Neural-network predictions for real and hypothetical materials

crystal, space group, case, method, remark, VBM depth below vacuum [eV]
Ca2MgP4O13(010) surface, #15, from the bulk band edges, ML-DFT-r2SCAN, -, 8.19
CuZnAlSe3(130) surface, #20, from the bulk band edges, ML-DFT-r2SCAN, -, 5.32
Zn5Te4Se, Imm2, "(010) surface, from the bulk band edges", ML-DFT-HSE06, -, 5.62
erbium orthovanadate(010) surface, #63, from the bulk band edges, ML-DFT-r2SCAN, 4f levels left out, 8.67
Sr4Ca2Zn3P3N3(-112) surface, #2, from the bulk band edges, ML-DFT-HSE06, -, 3.32
LaPTe(001) surface, #62, from the bulk band edges, ML-DFT-r2SCAN, -, 4.23
NaTbP2S6, P-1, "(001) surface, from the bulk band edges", ML-DFT-r2SCAN, 4f levels left out, 6.37
Na2Cu2NpS4(10-1) surface, #12, from the bulk band edges, ML-DFT-HSE06, -, 5.00
nickel orthovanadate(101) surface, #64, from the bulk band edges, ML-DFT-HSE06, -, 8.16
GaMg2O5(11-22) surface, #194, from the bulk band edges, ML-DFT-r2SCAN, -, 5.82
Ra3AlAs3, Cmce, "(201) surface, from the bulk band edges", ML-r2SCAN+rVV10, -, 2.90
Y2NiO4(001) surface, #64, from the bulk band edges, ML-r2SCAN+U, -, 5.03
RbCu2VS4(011) surface, #40, from the bulk band edges, ML-DFT-HSE06, -, 4.93
HgBeS2(100) surface, #33, from the bulk band edges, ML-DFT-r2SCAN, -, 6.17
Gd(SeO4)(OH), P21/c, "(10-2) surface, from the bulk band edges", ML-DFT-r2SCAN, -, 7.89
CoPO3F·3H2O, P-1, "(010) surface, from the bulk band edges", ML-r2SCAN+U+rVV10, -, 6.07
Ra2BiF8(100) surface, #44, from the bulk band edges, ML-DFT-r2SCAN, -, 6.78
YAsO2(SeO3)2(010) surface, #39, from the bulk band edges, ML-DFT-r2SCAN, -, 7.64
Rb2UO2Cl4, C2/m, "(100) surface, from the bulk band edges", ML-DFT-HSE06, -, 7.49
Mg2Hf3O8(101) surface, #9, from the bulk band edges, ML-DFT-r2SCAN, -, 7.28
Li3Mg2ZnAs3(01-12) surface, #156, from the bulk band edges, ML-DFT-HSE06, -, 4.12
lead oxalate(11-1) surface, #2, from the bulk band edges, ML-DFT-HSE06, -, 7.23
GeMo2O8(100) surface, #15, from the bulk band edges, ML-DFT-HSE06, -, 9.80
MnSn4(PO4)6(10-11) surface, #148, from the bulk band edges, ML-DFT-HSE06, -, 9.40
Al3In3CuGe2P9(01-1) surface, #2, from the bulk band edges, ML-DFT-HSE06, -, 5.55
Gd(WO4)(ONa), #14, "(10-2) face, from the bulk band edges", ML-DFT-HSE06, -, 7.55
SrCuSF(112) surface, #129, from the bulk band edges, ML-DFT-r2SCAN, -, 3.61
TlFe2Se2(170) surface, #63, from the bulk band edges, ML-r2SCAN+rVV10, -, 4.13
cesium arsenate(120) surface, #62, from the bulk band edges, ML-DFT-HSE06, -, 5.24
Rb2ZnTe2(010) surface, #72, from the bulk band edges, ML-DFT-HSE06, -, 4.08
Gd2CrO6, C2/c, "(001) surface, from the bulk band edges", ML-DFT-HSE06, -, 6.91
Cs2NaP3O9(100) surface, #198, from the bulk band edges, ML-DFT-r2SCAN, -, 6.69